Rough figures, taken from calculations and perturbed at random

compound & symmetry & case & method & remark & result \\
\hline
AlAs & F-43m & mobile interstitial Ta [+2], zinc-blende, unpaired electrons: 3 & approximate r2SCAN & If the spin changes on the way, to 1 unpaired electrons, the barrier in r2SCAN could be as low as 2.27 eV; If the spin changes on the way, to 1 unpaired electrons, the barrier in HSE06 could be as low as 2.34 eV & migration barrier (in all three dimensions) 2.56 eV \\
wurtzite BeO & - & Hf on interstitial sites, q = +4 & approximate r2SCAN & - & migration enthalpy (within the (0 0 1) plane) 2.15 eV \\
La2O3 & P-3m1 & interstitial Hf in the +4 charge state, hexagonal & approximate r2SCAN & - & rate-limiting migration barrier (within the (0 0 1) plane) 2.02 eV \\
Si2N2O & Cmc21 & Cl_int carrying total charge +1, orthorhombic & approximate r2SCAN & - & migration barrier (along [0 0 1]) 0.94 eV \\
zinc-blende InP & - & Cl_int in charge state +1 & approximate r2SCAN & - & hopping barrier for long-range diffusion (in all three dimensions) 1.2 eV \\
orthorhombic YF3 & - & H interstitial in the -1 charge state & approximate HSE06 & - & rate-limiting migration barrier (in all three dimensions) 0.54 eV \\
TiO2 & P42/mnm & interstitial Al atoms carrying total charge +3, rutile & approximate HSE06 & - & activation energy for migration (along [0 0 1]) 0.48 eV \\
Ti & - & C on interstitial sites, hcp & approximate r2SCAN & - & diffusion barrier (within the (0 0 1) plane) 1.86 eV \\
ZnTe & - & Ge(i) with charge 0, zinc-blende & approximate HSE06 & The lowest form's or the saddle's largest moves, in the smaller cell and then in HSE06, add up to over 0.8 Å, so HSE06's value is less sure & migration barrier (in all three dimensions) 0.4 eV \\